Surrogate-model predictions for possibly hypothetical materials

Compound  Symmetry  Method  Predicted band gap E<sub>g</sub> [eV]
YGaSeS<sub>2</sub>  P-3m1  ML-HSE06+D3  1.93
Sr2InAsSe5  Cmc21  ML-hybrid DFT (HSE06)  1.68
Ba<sub>7</sub>ZrGe<sub>3</sub>O<sub>16</sub>  P1  ML-hybrid DFT (HSE06)  5.22
Cs6Cd6Te11  Pmc21  ML-hybrid DFT (HSE06)  1.47
Ag2MgCdP2  P-4m2  ML-hybrid DFT (HSE06)  0.47
Cs<sub>3</sub>KPu<sub>2</sub>Br<sub>9</sub>  C2/m  ML-hybrid DFT (HSE06)  0.03
Zn2(NO3)As  P21  ML-hybrid DFT (HSE06)  3.55
Sc2SiO5  P21/c  ML-hybrid DFT (HSE06)  6.23
CaIn<sub>2</sub>AsBi<sub>2</sub>  Pmc2<sub>1</sub>  ML-hybrid DFT (HSE06)  0.00
Li<sub>3</sub>Ir(PO<sub>4</sub>)<sub>2</sub>  C2/m  ML-hybrid DFT (HSE06)  3.98
V<sub>4</sub>H<sub>16</sub>RhBr<sub>12</sub>N<sub>3</sub>  P6<sub>3</sub>  ML-hybrid DFT (HSE06)  2.81
MgI<sub>2</sub>·2H<sub>2</sub>O  C2/m  ML-hybrid DFT (HSE06)  4.81
Cu<sub>7</sub>Bi<sub>6</sub>O<sub>19</sub>  P-1  ML-hybrid DFT (HSE06)  0.85
Ge<sub>3</sub>Sb<sub>2</sub>Te<sub>4</sub>As<sub>2</sub>S<sub>7</sub>  R3m  ML-GW (G0W0 from HSE06)  0.58
Sr15Sn4Te18S  C2/m  ML-hybrid DFT (HSE06)  1.93
SrLaAuGe  F-43m  ML-hybrid DFT (HSE06)  0.14